Calculated results with some random noise added

1. ordered crystalline indium gallium zinc oxide in P2/m, Mg_i diffusion, charge state +2: approximate r2SCAN migration energy along [0 1 0] 1.06 eV
2. fluorite-type nickel disilicide in Fm-3m, diffusion of the Al_Ni-V_Ni complex: approximate r2SCAN (remark: In r2SCAN the search met a form with two or more host atoms on other elements' sites, 3.2 eV under the path's top) barrier to long-range migration in three dimensions 3.21 eV
3. GeO2 in P3121, Na migration by the interstitial mechanism, α-quartz, charge +1: approximate HSE06 (remark: 1 of the search's elastic bands or relaxations gave no result, which could hide a lower path) migration energy along [0 0 1] 0.07 eV
4. diamond-cubic elemental silicon in Fd-3m, B_i diffusion, charge state +1: approximate r2SCAN barrier to long-range migration in three dimensions 0.74 eV
5. rock-salt zirconium(III) nitride in Fm-3m, diffusion of the Mn_Zr-V_Zr complex: approximate r2SCAN (remark: The lowest form has the vacancy as far from the guest as the definition allows, so they may repel, and be kept together only by the definition) barrier to long-range migration in three dimensions 3.9 eV
6. ZnS in F-43m, Li migration by the interstitial mechanism, zinc-blende, charge +1: approximate HSE06 barrier to long-range migration in three dimensions 0.87 eV
7. bulk 2H-tungsten(IV) sulfide in P63/mmc, Cl_i diffusion, charge state +1: approximate r2SCAN ΔE_m for migration in the (0 0 1) plane 0.22 eV
8. SiC in P63mc, Pd migration by the interstitial mechanism, 4H, charge 0: approximate r2SCAN ΔE_m for migration in the (0 0 1) plane 1.2 eV
9. diamond-cubic carbon in Fd-3m, Au_i diffusion, charge state -1: approximate r2SCAN barrier to long-range migration in three dimensions 7.61 eV
10. zinc-blende ZnTe in F-43m, C_i diffusion, charge state -2: approximate r2SCAN barrier to long-range migration in three dimensions 0.51 eV
11. bulk 2H-tungsten(IV) selenide in P63/mmc, Br_i diffusion, charge state -1: approximate HSE06 (remark: r2SCAN's barrier changed by -0.36 eV from the smaller supercell to the larger, so it may not be converged in the cell's size) ΔE_m for migration in the (0 0 1) plane 1.28 eV
12. wurtzite aluminium nitride in P63mc, He_i diffusion, charge state 0: approximate r2SCAN migration energy along [0 0 1] 2.51 eV
13. corundum aluminium oxide in R-3c, diffusion of the Y_Al-V_Al complex, charge state -3: approximate HSE06 barrier to long-range migration in three dimensions 2.64 eV
14. α-quartz silicon(IV) oxide in P3221, Na_i diffusion, charge state +1: approximate r2SCAN migration energy along [0 0 1] 0.03 eV
15. monoclinic zirconium oxide in P21/c, W_i diffusion, charge state +2: approximate r2SCAN migration energy along [1 0 1] 2.74 eV
16. fcc metallic rhodium in Fm-3m, O_i diffusion: approximate r2SCAN barrier to long-range migration in three dimensions 1.2 eV
17. zinc-blende aluminium arsenide in F-43m, Cl_i diffusion, charge state -1: approximate r2SCAN (remark: r2SCAN's barrier changed by -0.40 eV from the smaller supercell to the larger, so it may not be converged in the cell's size) barrier to long-range migration in three dimensions 1.15 eV
18. β-gallia in C2/m, F_i diffusion, charge state -1: approximate r2SCAN migration energy along [0 1 0] 0.68 eV
19. BN in F-43m, Mg migration by the interstitial mechanism, zinc-blende, charge +2: approximate HSE06 barrier to long-range migration in three dimensions 0.75 eV
20. zinc-blende cadmium(II) telluride in F-43m, diffusion of the Ti_Cd-V_Cd complex, charge state 0: approximate HSE06 barrier to long-range migration in three dimensions 1.69 eV
21. bixbyite scandium(III) oxide in Ia-3, Co_i diffusion, charge state +1, unpaired electrons: 2: approximate r2SCAN barrier to long-range migration in three dimensions 1.36 eV
22. fcc gold in Fm-3m, C_i diffusion: approximate r2SCAN barrier to long-range migration in three dimensions 0.8 eV
23. zircon-type hafnium(IV) silicate in I41/amd, Zn_i diffusion, charge state +2: approximate r2SCAN migration energy along [0 0 1] 0.06 eV
24. ordered zinc-blende SiGe in F-43m, Co_i diffusion, charge state +1, unpaired electrons: 2: approximate r2SCAN barrier to long-range migration in three dimensions 0.77 eV
25. cuprite dicopper oxide in Pn-3m, Au_i diffusion, charge state -1: approximate HSE06 (remark: The lowest form's or the saddle's largest moves, in the smaller cell and then in HSE06, add up to over 0.8 Å, so HSE06's value is less sure) barrier to long-range migration in three dimensions 0.62 eV